Properties predicted by machine learning for materials that may not exist

With ML-r²SCAN+rVV10, we obtain for the (11-20) TiV2Ru2 surface (P3m1) a work function φ of 4.68 eV.
Calculations on the (331) Nb3Mo surface (Fm-3m) with ML-r²SCAN+rVV10 yield a work function φ of 4.19 eV.
Calculations on the (01-12) FeIr4Si surface (P-3m1) with ML-r²SCAN yield a work function φ of 5.17 eV.
With ML-r²SCAN+rVV10, we obtain for the (110) InGe3 surface (P-4m2) a work function φ of 4.51 eV.
With ML-r²SCAN, we obtain for the (101) Ta2Sc2C3 surface (C2/m) a work function φ of 3.50 eV.
Calculations on the (0001) CoNiZn surface (P-3m1) with ML-r²SCAN yield a work function φ of 4.53 eV.
Calculations on the (110) PtHg3 surface (Pm-3m) with ML-r²SCAN yield a work function φ of 4.28 eV.
With ML-r²SCAN, we obtain for the (11-20) ScZr3Fe2Ni6 surface (R3m) a work function φ of 4.00 eV.
With ML-r²SCAN+rVV10, we obtain for the (0001) surface of Nd2OBr2 (R-3m) a work function φ of 3.92 eV.
With ML-r²SCAN, we obtain for the (102) MnIn surface (P4/mmm) a work function φ of 4.17 eV.
Calculations on the (110) Cu2Rh3SnO8 surface (C2/m) with ML-r²SCAN yield a work function φ of 4.97 eV.
With ML-r²SCAN+rVV10, we obtain for the (001) Sn9S surface (I4/mmm) a work function φ of 4.36 eV.
With ML-r²SCAN, we obtain for the (110) surface of Ca3BrN (Pm-3m) a work function φ of 2.81 eV.
Calculations on the (001) Zr8TaAl2Pd2 surface (Cm) with ML-r²SCAN+rVV10 yield a work function φ of 3.79 eV.
With ML-GGA-PBEsol, we obtain for the (10-12) TiAuSn surface (P63mc) a work function φ of 4.40 eV.
With ML-r²SCAN, we obtain for the (310) Th2Ru6C5 surface (P4/mbm) a work function φ of 3.80 eV.